* junction between Cd0.875Mg0.125S and Hg0.1875Zn0.5625Cd0.125Mg0.125Se, strained to Zn0.625Cd0.375Se (001): ML-HSE06 + spin-orbit coupling (remark: this method failed a lab check) Ec(second layer) - Ec(first layer) 0.00 eV
* junction between Si and Si0.75Ge0.25, strained to Ge (110): ML-HSE06 + spin-orbit coupling (remark: this method failed a lab check) Ec(second layer) - Ec(first layer) 0.14 eV
* AlN/In0.125Ga0.875N on GaN(0001): ML-HSE06 + spin-orbit coupling (remark: this method failed a lab check) Ec(second layer) - Ec(first layer) -1.58 eV
* junction between Si and Si0.375Ge0.625, strained to Si0.8125Ge0.1875 (001): ML-HSE06 + spin-orbit coupling (remark: this method failed a lab check) Ec(second layer) - Ec(first layer) 0.34 eV
* InAs0.375P0.625/Al0.75Ga0.25As0.625Sb0.375 on In0.375Al0.625As(001): ML-HSE06 + spin-orbit coupling (remark: this method failed a lab check) Ec(second layer) - Ec(first layer) 0.82 eV
* junction between InAs0.9375Sb0.0625 and In0.625Al0.375As, strained to In0.75Al0.25As (110): ML-HSE06 + spin-orbit coupling (remark: this method failed a lab check) Ec(second layer) - Ec(first layer) 0.39 eV
* junction between GaAs0.9375Sb0.0625 and Al0.9375Ga0.0625As0.8125P0.1875, strained to In0.75Al0.25P (001): ML-HSE06 + spin-orbit coupling (remark: this method failed a lab check) Ec(second layer) - Ec(first layer) 0.23 eV
* junction between In0.375Al0.625P0.9375Sb0.0625 and GaAs0.875P0.125, strained to GaAs (110): ML-HSE06 + spin-orbit coupling (remark: this method failed a lab check) Ec(second layer) - Ec(first layer) -0.02 eV
* junction between In0.5Ga0.5Sb and AlAs, strained to GaAs (001): ML-HSE06 + spin-orbit coupling (remark: this method failed a lab check) Ec(second layer) - Ec(first layer) 0.23 eV
* junction between InP and Hg0.375Mg0.625S0.5625Se0.4375, strained to In0.625Al0.375As (001): ML-HSE06 + spin-orbit coupling (remark: this method failed a lab check) Ec(second layer) - Ec(first layer) -0.09 eV
* junction between Zn0.4375Cd0.5625Se and In0.1875Al0.625Ga0.1875As0.4375Sb0.5625, strained to InAs (001): ML-HSE06 + spin-orbit coupling (remark: this method failed a lab check) Ec(second layer) - Ec(first layer) 0.74 eV
* junction between In0.6875Al0.3125As and In0.5Al0.5As0.9375Sb0.0625, strained to In0.25Al0.75As (001): ML-HSE06 + spin-orbit coupling (remark: this method failed a lab check) Ec(second layer) - Ec(first layer) 0.24 eV
* junction between In0.25Ga0.75As and InAs0.25P0.75, strained to In0.375Al0.625As (001): ML-HSE06 + spin-orbit coupling (remark: this method failed a lab check) Ec(second layer) - Ec(first layer) 0.09 eV
* Al0.375Ga0.625As0.6875P0.3125/Hg0.1875Zn0.5625Mg0.25Se on Zn0.75Cd0.25Se(001): ML-HSE06 + spin-orbit coupling (remark: this method failed a lab check) Ec(second layer) - Ec(first layer) -0.56 eV
* junction between In0.875Al0.125P and Ge, strained to Ge (110): ML-HSE06 + spin-orbit coupling (remark: this method failed a lab check) Ec(second layer) - Ec(first layer) -0.09 eV
* junction between Al0.4375Ga0.5625As0.9375Sb0.0625 and In0.625Al0.25Ga0.125As, strained to InP (001): ML-HSE06 + spin-orbit coupling (remark: this method failed a lab check) Ec(second layer) - Ec(first layer) -0.43 eV